Task: estimate the ML-r²SCAN+rVV10 shifted to the HSE06 gap result for Cs2 K2 Sb2 Zn1 (C2/c, no. 15).
Answer: lowest photon energy with direct absorption coefficient α<sub>dir</sub> ≥ 10 μm⁻¹ 2.31 eV

Task: estimate the ML-r²SCAN+rVV10 shifted to the HSE06 gap result for C<sub>4</sub>H<sub>14</sub>CdN<sub>2</sub>O<sub>7</sub> (P-1, no. 2).
Answer: lowest photon energy with direct absorption coefficient α<sub>dir</sub> ≥ 10 μm⁻¹ 7.22 eV

Task: estimate the ML-r²SCAN+rVV10 shifted to the HSE06 gap result for C<sub>20</sub>H<sub>12</sub>B<sub>2</sub>I<sub>2</sub> (P2<sub>1</sub>/c, no. 14).
Answer: lowest photon energy with direct absorption coefficient α<sub>dir</sub> ≥ 10 μm⁻¹ 2.87 eV

Q: What does ML-r²SCAN shifted to the HSE06 gap give for In2 Pt2 Sc1 Ta1 (Pmn2<sub>1</sub>, no. 31)?
A: The lowest photon energy with direct absorption coefficient α<sub>dir</sub> ≥ 10 μm⁻¹ is 1.61 eV.

Task: estimate the ML-r²SCAN shifted to the HSE06 gap result for Ta4NiGeO12 (P-31m).
Answer: lowest photon energy with direct absorption coefficient α<sub>dir</sub> ≥ 10 μm⁻¹ 3.78 eV

Q: What does ML-r²SCAN shifted to the HSE06 gap give for F10 Na4 Pa1 (P4/m, no. 83)?
A: The lowest photon energy with direct absorption coefficient α<sub>dir</sub> ≥ 10 μm⁻¹ is 4.47 eV.

Task: estimate the ML-r²SCAN shifted to the HSE06 gap result for N4 Na2 P1 Ta1 (I-4, no. 82).
Answer: lowest photon energy with direct absorption coefficient α<sub>dir</sub> ≥ 10 μm⁻¹ 4.80 eV

Task: estimate the ML-r²SCAN shifted to the HSE06 gap result for Ba2 O5 V1 (Pnma, no. 62).
Answer: lowest photon energy with direct absorption coefficient α<sub>dir</sub> ≥ 10 μm⁻¹ 3.04 eV